* BaSrZnTeO₆ [P4₂/nnm], chlorine substituting for oxygen: an ML model of the study of a defect (r2SCAN, against HSE06's band edges) (remark: further charges may be stable) E_f(defect) at E_F = (E_V + E_C)/2 for the most favorable chemical potentials 2.2 eV
* BeZnSn₂As₄ [I4̄], hydrogen interstitial, Δμ at the growth limit of lowest defect ΔH_f: ML-r2SCAN with HSE06 band edges (remark: further charges may be stable) E_form (E_F at midgap) 1.8 eV
* BaSi₇P₁₀ [P1], manganese substituting for silicon, Δμ at the growth limit of lowest defect ΔH_f: ML-r2SCAN with HSE06 band edges (remark: further charges may be stable) E_form (E_F at midgap) 1.2 eV
* Au₃SnP₇ [P2₁/m], antimony substituting for phosphorus, Δμ at the growth limit of lowest defect ΔH_f: ML-r2SCAN with HSE06 band edges (remark: further charges may be stable) E_form (E_F at midgap) 0.5 eV